Calculated results with some random noise added

When a complex of substitutional W on the Hf sublattice and a missing Zr atom in HfZrO4 [Pc] (an ordered alloy) is calculated with approximate HSE06 (remark: some electrons of W_Hf–v_Zr(-7) may be the host's own; W_Hf–v_Zr(-7) may not be converged; some electrons of W_Hf(-3) may be the host's own; v_Zr can rearrange into a lower defect; a level of W_Hf–v_Zr may be missing), the energy gain upon W_Hf(-3) + v_Zr(-4) → W_Hf–v_Zr(-7) is -0.9 eV.
We ran approximate r2SCAN on As interstitial, q = +5 in Al2O3 [R-3c] (corundum) (remark: r2SCAN's barrier changed by +0.56 eV from the smaller supercell to the larger, so it may not be converged in the cell's size) and found that its long-range migration barrier (in all three dimensions) is 3.72 eV.
When vacancy-mediated Cr_Ru (V_Ru partner) in hcp Ru is calculated with approximate r2SCAN, the migration barrier (in all three dimensions) is 1.76 eV.
We ran approximate HSE06 on B on Ge's site next to Bi on Ge's site in diamond-cubic Ge [Fd-3m] and found that its binding energy (positive if they attract) (Fermi level at mid-gap) is 0.36 eV.
When the Te_As-V_In complex in CuAu-I ordered InGaAs2 [P-4m2] (an ordered alloy) is calculated with approximate HSE06 (remark: v_In can rearrange into a lower defect), the binding energy associated with Te_As(+1) + v_In(-2) + e⁻ → Te_As–v_In(-2) is 1.13 eV.
We ran approximate HSE06 on the B_Si-P_Si pair in 3C-SiC and found that its binding energy with pair and constituents neutral is 2.23 eV.
When the Si_As-Sn_Ga complex in zinc-blende GaAs is calculated with approximate HSE06, the charge-conserving binding energy for Si_As(-1) + Sn_Ga(+1) → Si_As–Sn_Ga(0) is 0.55 eV.
We ran approximate HSE06 on Al at a site normally held by Ti paired with an empty O lattice site at nearest-neighbour distance in rutile TiO2 (remark: sensitive to the host's soft mode) and found that its ε(+1/0) measured down from the conduction band edge is 0.41 eV.
When B replacing a Si atom paired with interstitial Cu in alpha-quartz SiO2 is calculated with approximate HSE06, the E(+1/0) − E_VBM is 2.06 eV.
We ran approximate HSE06 on N at an O site beside Al at a Ge site in rutile GeO2 [P42/mnm] (remark: Al_Ge–N_O(+3) has rearranged away from the named sites; the host may rearrange around N_O(+4)) and found that its complex binding energy for total charge +3 is 3.2 eV.
When the 1NN complex of substitutional Si on the Hf site with Sc on the Hf sublattice in polar orthorhombic HfO2 is calculated with approximate HSE06, the ε(-1/-2) referenced to the valence band edge is 5.17 eV.
When Sn on the Ga sublattice directly beside substitutional Sc on the Ga site in wurtzite GaN is calculated with approximate HSE06, the binding energy (Fermi level at the valence band's top) is -0.38 eV.
When Cl in interstitial configuration with charge -1 in zinc-blende GaSb is calculated with approximate r2SCAN, the kinetic barrier to long-range diffusion (in all three dimensions) is 0.9 eV.
We ran approximate HSE06 on the first-neighbour pair formed by Sn occupying one Ga site and a vacancy left by a missing In atom in InGaZnO4 [P2/m] (an ordered alloy) (remark: Sn_Ga–v_In(+2) can rearrange into a lower defect; the host may rearrange around Sn_Ga–v_In(+2); a lower state of Sn_Ga–v_In(+2) may be missing; the host may rearrange around Sn_Ga–v_In(+1); Sn_Ga–v_In can rearrange into a lower defect) and found that its energy of the +2/+1 transition above the valence band top is 0.21 eV.
We ran approximate r2SCAN on chlorine migration by the interstitial mechanism in ZrO2 [P42/nmc] (tetragonal, charge -1) (remark: The r2SCAN search in the smaller supercell gave a path whose top lies 0.7 eV above this path's highest saddle in that same cell; With this defect the whole of the smaller supercell can distort from the tetragonal structure, and fall in r2SCAN by 1.8 eV; The lowest form's or the saddle's largest moves, in the smaller cell and then in HSE06, add up to over 0.8 Å, so HSE06's value is less sure) and found that its kinetic barrier to long-range diffusion (within the (0 0 1) plane) is 1.11 eV.
When the +3 state of B atom at an interstitial site in HfSiO4 (zircon-type) is calculated with approximate HSE06, the migration enthalpy (along [0 0 1]) is 0.32 eV.
We ran approximate HSE06 on substitutional Al on the Sn site and the Al-on-Sn substitution side by side in rutile SnO2 and found that its position of the +1/0 level above the VBM is 0.45 eV.
We ran approximate HSE06 on Zn at a site normally held by Ga and a single Be atom replacing Ga side by side in β-Ga2O3 (remark: the host may rearrange around Be_Ga–Zn_Ga(+2)) and found that its binding energy associated with Be_Ga(+1) + Zn_Ga(+1) → Be_Ga–Zn_Ga(+2) is 0.56 eV.
We ran approximate HSE06 on the 1NN complex of the V_W defect with the P_Se substitutional defect in 2H-WSe2 (remark: P_Se–v_W can rearrange into a lower defect) and found that its CBM-referenced depth of ε(-1/-2) is 0.67 eV.
When a nearest-neighbor pair of substitutional O on the N sublattice and Hf at an Al site in wurtzite AlN is calculated with approximate HSE06, the binding energy of the -2 complex is 1.63 eV.
When a complex of Mg replacing an Al atom and Si substituting for Al in rhombohedral LaAlO3 is calculated with approximate HSE06, the binding energy for all-neutral constituents is 6.11 eV.
We ran approximate r2SCAN on Si_W + V_W complex in W (bcc) and found that its migration barrier (in all three dimensions) is 1.51 eV.
We ran approximate HSE06 on a vacant C site and the P_C substitutional defect on neighbouring sites in diamond and found that its E(0/-1) − E_VBM is 1.18 eV.
When diffusing Zn interstitials in charge state +2 in β-Si3N4 is calculated with approximate r2SCAN (remark: The lowest form's or the saddle's largest moves, in the smaller cell and then in HSE06, add up to over 0.8 Å, so HSE06's value is less sure), the kinetic barrier to long-range diffusion (along [0 0 1]) is 0.1 eV.
We ran approximate HSE06 on the first-neighbour pair formed by the Bi_Si substitutional defect and Sb at a site normally held by Si in silicon and found that its charge-neutral pair binding energy is 0.64 eV.
We ran approximate r2SCAN on magnesium hopping via vacancies in BN [F-43m] (zinc-blende, on B's site, paired with a vacancy of B, charge -4) (remark: The guest and the vacancy have formal charges of one sign, so they may repel, and be kept together only by the definition) and found that its migration barrier (in all three dimensions) is 3.21 eV.
When the interstitial H atom [-1] in Y2O3 (bixbyite) is calculated with approximate r2SCAN (remark: The lowest form's or the saddle's largest moves, in the smaller cell and then in HSE06, add up to over 0.8 Å, so HSE06's value is less sure), the migration energy (in all three dimensions) is 1.32 eV.
When Na in place of one Sr atom beside substitutional Mg on the Ti sublattice in tetragonal SrTiO3 [I4/mcm] is calculated with approximate HSE06 (remark: sensitive to the host's soft mode; the perfect host can distort, which the reference lacks), the fixed-charge binding energy for Mg_Ti(-2) + Na_Sr(-1) → Mg_Ti–Na_Sr(-3) is 0.03 eV.
When the N_O-N_O pair in sinoite (Si2N2O) is calculated with approximate HSE06, the binding energy for N_O(0) + N_O(0) → N_O–N_O(0) is 0.84 eV.
We ran approximate HSE06 on Ta occupying one W site next to one C atom in place of a host S atom in tungstenite (WS2) [P63/mmc] and found that its binding energy (positive if they attract) (C_S(-1) + Ta_W(-1) → C_S–Ta_W(-2)) is -0.43 eV.